Estimates for ideal, clean interfaces

At the ML-predicted r2SCAN+rVV10 level, Fm-3m Ni(110) on Cmce KO(110) (remark: this method failed a lab check: work of separation) shows a separation work of 1.22 J/m².
At the ML-predicted r2SCAN+rVV10 level, P6₃/mmc Ru (0001)/Cmc2₁ Y₃GaO₆ (110) (remark: this method failed a lab check: work of separation) shows a separation work of 1.23 J/m².
At the ML-predicted r2SCAN+rVV10 level, Fm3̄m Th (100)/P6₃mc CdS (101̄0) (remark: this method failed a lab check: work of separation) shows a separation work of 1.58 J/m².
At the ML-predicted r2SCAN+rVV10 level, P2₁3 RuGe (100)/P4₃2₁2 Y₂Ge₂O₇ (001) shows a separation work of 1.08 J/m².
According to ML-predicted r2SCAN+rVV10, Pm3̄m TiRu (110)/Pmn2₁ WTe₂ (001) has a separation work of 1.79 J/m².
At the ML-predicted r2SCAN+rVV10 level, P6₃/mmc WB₂ (0001)/P6/mmm Li₃N (101̄0) (remark: this method failed a lab check: work of separation) shows a separation work of 2.28 J/m².
According to ML-predicted r2SCAN+rVV10, V(110) on TaN(110) (rock salt structure) (remark: this method has passed no lab check, and failed one on pairs that react) has an ideal work of separation (W_sep) of 4.94 J/m².
According to ML-predicted r2SCAN+rVV10, P6₃/mmc Mg (0001)/Pmc2₁ AlGaN₂ (100) [wurtzite (11-20)] (remark: this method failed a lab check: work of separation) has a separation work of 1.55 J/m².
At the ML-predicted r2SCAN+rVV10 level, P63/mmc NiSb(0001) on Pn-3m SiC2N4(110) (remark: this method failed a lab check: work of separation) shows a separation work of 0.61 J/m².
According to ML-predicted r2SCAN+rVV10, I4̄2d AgAlSe₂ (101)/Fd3̄m ZnFe₂O₄ (100) has a separation work of 1.87 J/m².
According to ML-predicted r2SCAN+rVV10, P63/m Ti3Se4(10-10) on Ia-3d Gd3Ga5O12(110) (remark: this method failed a lab check: work of separation) has a separation work of 1.99 J/m².
At the ML-predicted r2SCAN+rVV10 level, the HfSi₂ (111)/W (110) interface (remark: this method has passed no lab check, and failed one on pairs that react) shows an ideal work of separation (W_sep) of 4.37 J/m².
According to ML-predicted r2SCAN+rVV10, Fd3̄m LiGa (100)/Fd3̄m ZnFe₂O₄ (100) (remark: this method failed a lab check: work of separation) has a separation work of 2.48 J/m².
According to ML-predicted r2SCAN+rVV10, Fm-3m Pd(110) on P6/mmm CoSn(10-10) has a separation work of 3.82 J/m².
According to ML-predicted r2SCAN+rVV10, P4₂/mnm CrO₂ (100)/Cmcm BaZnOS (110) (remark: this method failed a lab check: work of separation) has a separation work of 1.48 J/m².
According to ML-predicted r2SCAN+rVV10, R-3m As(0001) on I41/a CaWO4(101) (remark: this method failed a lab check: work of separation) has a separation work of 0.34 J/m².
According to ML-predicted r2SCAN+rVV10, Fm-3m Ca(100) on R-3c PrAlO3(01-12) (remark: this method failed a lab check: work of separation) has a separation work of 1.39 J/m².
At the ML-predicted r2SCAN+rVV10 level, P4/mmm Ba₂Nb₅O₉ (001)/Pm3̄m CoAl (111) shows a separation work of 2.23 J/m².
At the ML-predicted r2SCAN+rVV10 level, P6₃mc MgTe (101̄0)/C2/c SrAl₄O₇ (110) shows a separation work of 1.36 J/m².
At the ML-predicted r2SCAN+rVV10 level, Fm3̄m NaCl (100)/Cmc2₁ Rb₂Se₃ (010) shows a separation work of 0.28 J/m².
At the ML-predicted r2SCAN+rVV10 level, P6₃/mmc V₂GaC (0001)/Im3̄m Na (100) shows a separation work of 1.45 J/m².
At the ML-predicted r2SCAN+rVV10 level, P42/mnm MoO2(001) on P41212 Ti5Si4(001) shows a separation work of 3.7 J/m².
At the ML-predicted r2SCAN+rVV10 level, P6₃/mmc WB₂ (0001)/Pm3̄m TbZn (111) shows a separation work of 3.87 J/m².
At the ML-predicted r2SCAN+rVV10 level, the BaSO₄ (100)/Ir (111) interface (remark: this method failed a lab check: a work of adhesion's change between two substrates) shows an ideal work of separation (W_sep) of 0.57 J/m².